Estimates for ideal, clean interfaces

Calculations on TmTl(110) (Pm-3m) deposited on Ca2Si(011) (Pnma) with ML-predicted r2SCAN+rVV10 (remark: this method failed a lab check: work of separation) yield a work of separation of 1.38 J/m².